Task: estimate the ML model of the study of a defect (r2SCAN, against HSE06's band edges) result for the point defect Hᵢ in silicon carbide (SiC) in F-43m, cubic (remark: further charges may be stable).
Answer: energy of formation of the defect with the Fermi energy at the gap centre, in the growth limit that favours it 2.4 eV

Task: estimate the ML-HSE06, on the structure from r2SCAN+U result for nickel metaphosphate (NiP₂O₆) in C2/c, monoclinic.
Answer: HSE06 electronic dielectric constant 2.7